Surrogate-model predictions

Calculations on an Ag–Ni defect pair (Ag$_\text{Al}$–Ni$_\text{i}$) in wurtzite aluminium nitride with ML-estimated DFT-HSE06 (remark: shallow levels aren't counted) yield a (2+/+) level relative to the valence band maximum of 0.15 eV. Calculations on a vacancy–H defect pair (V$_\text{Si}$–H$_\text{i}$) in quartz (silicon(IV) oxide) (No. 154) with surrogate DFT-HSE06 (remark: shallow levels aren't counted) yield a (+/0) level relative to the valence band maximum of 2.2 eV. With ML-DFT-HSE06, we obtain for a Be–Be defect pair (Be$_\text{Ti}$–Be$_\text{Ti}$) in anatase titanium(IV) oxide (remark: shallow levels aren't counted) a (+/0) level relative to the valence band maximum of 0.72 eV. With ML-DFT-HSE06, we obtain for a La–N defect pair (La$_\text{Ge}$–N$_\text{O}$) in rutile germanium(IV) oxide (No. 136) (remark: shallow levels aren't counted) a (4+/2+) level relative to the valence band maximum of 0.7 eV.